{"formula": "orthorhombic MoO3(100)/cubic CeO2(110) heterointerface", "xc": "ML-r2SCAN+rVV10 with HSE06 band edges", "valence band discontinuity ΔE_v (positive if higher in MoO3) [eV]": -2.12}
{"formula": "Cr2Al3Cs3H18", "sg": "C2/c, no. 15", "xc": "ML-HSE06", "estimated E_g [eV]": 4.75}
{"formula": "triclinic Te3SeO8(001) with a hexagonal Ti2AlC(0001) overlayer", "xc": "ML-r2SCAN+rVV10 with HSE06 band edges", "remark": "this method failed a lab check", "n-type barrier height [eV]": 1.73}
{"formula": "Mn2CuCs2Te4", "sg": "P4bm, no. 100", "case": "temperature: 300", "xc": "ML-r2SCAN+rVV10", "directionally averaged lattice thermal conductivity κ_l at 300 K for a monoisotopic composition (Peierls–Boltzmann equation, r2SCAN) [W/m-K]": 0.74}
{"formula": "ScIr2 on top of AlGaSb2(001)", "xc": "ML-r2SCAN with HSE06 band edges", "remark": "this method failed a lab check", "n-type barrier height [eV]": 0.38}
{"formula": "BiThAu2", "sg": "P-6m2, no. 187", "case": "(10-10) facet", "xc": "an ML model of the study of adsorption in HSE06+D4 (starting from r2SCAN's structures)", "adsorption energy of oxygen from HSE06 with the D4 dispersion correction [eV]": -1.66}
{"formula": "CuLi3Rb2SeS2", "sg": "C2/m, no. 12", "case": "Se/Rb site exchange, charge: 0", "xc": "ML-r2SCAN", "energy cost of swapping two nearby atoms [eV]": 3.77}
{"formula": "TaMg2Pt", "sg": "P4/nmm", "case": "neutral Mg vacancy, Mg-rich", "xc": "ML-r2SCAN", "energy of formation [eV]": 1.30}